Machine-learning estimates, not calculations

According to surrogate HSE06, the Si_O–Mg_Hf pair in monoclinic hafnium(IV) oxide (P2_1/c) has a binding energy Eb (Fermi level at the host's own trapped hole's level, isolated defects minus complex) of 1.3 eV.